ordered In₀.₇₅Ga₀.₂₅Se₀.₅S₀.₅ (P3̄m1, trigonal), T/K = 300 by ML-r²SCAN+rVV10 → k_L (no isotope scattering) 9 W/(m·K)
ordered Ba₀.₅Sr₀.₅Te₀.₅Se₀.₅ (R3m, rhombohedral), T/K = 300 by ML-r²SCAN+rVV10 → k_L (no isotope scattering) 5 W/(m·K)
ordered Ga₂Ge₀.₅Si₀.₅As₂ (P3m1, trigonal) by ML-r²SCAN → isotopically pure average lattice thermal conductivity at 300 K (r2SCAN, BTE) 43 W/(m·K)
Sr4Zr3O10 (I4/mmm), at 300 K by ML-r²SCAN → k_L (no isotope scattering) 2.1 W/(m·K)
SbScO₃ (C2/c, monoclinic), T/K = 300 by ML-r²SCAN → k_L (no isotope scattering) 4 W/(m·K)
ordered Sn₀.₅Si₀.₅F₃ (R3̄m, rhombohedral), T/K = 300 by ML-r²SCAN → k_L (no isotope scattering) 1.5 W/(m·K)
TlAl4As5 (I-4), temperature: 300 by ML-r²SCAN+rVV10 → isotopically pure average lattice thermal conductivity at 300 K (r2SCAN, BTE) 13 W/(m·K)
ordered AgCd₀.₅Zn₁.₅AlS₄ (P1, triclinic) by ML-r²SCAN+rVV10 → isotopically pure average lattice thermal conductivity at 300 K (r2SCAN, BTE) 2.6 W/(m·K)
Cs₃Cu₂Br₇ (P1, triclinic), T/K = 300 by ML-r²SCAN+rVV10 → k_L (no isotope scattering) 0.31 W/(m·K)
Na₂In₂SiSe₆ (Cc, monoclinic), T/K = 300 by ML-r²SCAN+rVV10 → k_L (no isotope scattering) 0.5 W/(m·K)
Ti₁₅VO₂₄ (P1, triclinic), T/K = 300 by ML-r²SCAN → k_L (no isotope scattering) 9 W/(m·K)
BeBON (R3m, rhombohedral), temperature: 300 by ML-r²SCAN → isotopically pure average lattice thermal conductivity at 300 K (r2SCAN, BTE) 263 W/(m·K)
CaAlInCu₂Te₅ (P2, monoclinic), T/K = 300 by ML-r²SCAN+rVV10 → k_L (no isotope scattering) 1.6 W/(m·K)
Li₂S·5H₂O (Cmcm, orthorhombic) by ML-r²SCAN → isotopically pure average lattice thermal conductivity at 300 K (r2SCAN, BTE) 3.0 W/(m·K)
LaSn6Co3ZrS6 (R-3) by ML-r²SCAN → isotopically pure average lattice thermal conductivity at 300 K (r2SCAN, BTE) 1.6 W/(m·K)
SrAu2SnSe4 (P321), temperature: 300 by ML-r²SCAN → isotopically pure average lattice thermal conductivity at 300 K (r2SCAN, BTE) 0.5 W/(m·K)